Approximate values from a learned model for known or invented materials:

Task: estimate the ML-r²SCAN+rVV10 result for 81.7TiO$_{2}$-14.8In$_{2}$O$_{3}$-3.6Ta$_{2}$O$_{5}$ glass (mol%) (remark: a learned potential made the glass).
Answer: formation energy -3.00 eV/atom

Q: What does ML-DFT (r2SCAN) give for non-crystalline Co$_{52}$Fe$_{29}$Y$_{15}$Si$_{4}$ (remark: a learned potential made the glass)?
A: The formation energy is -0.01 eV/atom.

Task: estimate the ML-r²SCAN+rVV10 result for La$_{33}$As$_{8}$Se$_{59}$ glass (remark: a learned potential made the glass).
Answer: formation energy -1.59 eV/atom

Q: What does ML-DFT (r2SCAN) give for non-crystalline Zr$_{46}$Y$_{26}$Ti$_{28}$ (remark: a learned potential made the glass)?
A: The formation energy is 0.20 eV/atom.

Q: What does ML-r²SCAN+rVV10 give for Al$_{0.44}$B$_{0.35}$Si$_{0.12}$Zr$_{0.09}$O$_{0.803}$N$_{0.535}$ glass (remark: a learned potential made the glass)?
A: The formation energy is -2.22 eV/atom.

Q: What does ML-r²SCAN+rVV10 give for melt-quenched amorphous Sc-Sn-O-N (cation ratio Sc:Sn = 58:42, N/(N+O) = 0.5) (remark: a learned potential made the glass)?
A: The formation energy is -2.00 eV/atom.

Q: What does ML-r²SCAN+rVV10 give for amorphous Si89Ti11 oxide (remark: a learned potential made the glass)?
A: The formation energy is -3.00 eV/atom.

Task: estimate the ML-r²SCAN+rVV10 result for W$_{51}$H$_{45}$C$_{4}$ glass (density 1.718 g/cm³) (remark: a learned potential made the glass).
Answer: formation energy 0.32 eV/atom

Q: What does ML-r²SCAN+rVV10 give for 44Ta$_{2}$O$_{5}$-28Ga$_{2}$O$_{3}$-28B$_{2}$O$_{3}$ glass (mol%) (remark: a learned potential made the glass)?
A: The formation energy is -2.63 eV/atom.

Task: estimate the ML-r²SCAN+rVV10 result for 82ZrO$_{2}$-12.4La$_{2}$O$_{3}$-5.6TiO$_{2}$ glass (mol%) (remark: a learned potential made the glass).
Answer: formation energy -3.69 eV/atom

Q: What does ML-r²SCAN+rVV10 give for amorphous Al21Se49S16Te14 (remark: a learned potential made the glass)?
A: The formation energy is -0.42 eV/atom.

Task: estimate the ML-r²SCAN+rVV10 result for 69.1WO$_{3}$-13.6ZrO$_{2}$-12.6SiO$_{2}$-4.7Ta$_{2}$O$_{5}$ glass (mol%) (remark: a learned potential made the glass).
Answer: formation energy -2.51 eV/atom

Task: estimate the ML-r²SCAN+rVV10 result for 24.8In$_{2}$O$_{3}$-42ZnO-30.6SnO$_{2}$-2.5Al$_{2}$O$_{3}$ glass (mol%) (remark: a learned potential made the glass).
Answer: formation energy -1.77 eV/atom

Task: estimate the ML-r²SCAN+rVV10 result for amorphous Ti79Ge13Ba8 oxide (remark: a learned potential made the glass).
Answer: formation energy -3.11 eV/atom

Task: estimate the ML-DFT (r2SCAN) result for Fe$_{32}$B$_{41}$Co$_{27}$ glass (remark: a learned potential made the glass).
Answer: formation energy -0.04 eV/atom

Task: estimate the ML-r²SCAN+rVV10 result for 72.2WO$_{3}$-11.1La$_{2}$O$_{3}$-16.7HfO$_{2}$ glass (mol%) (remark: a learned potential made the glass).
Answer: formation energy -2.71 eV/atom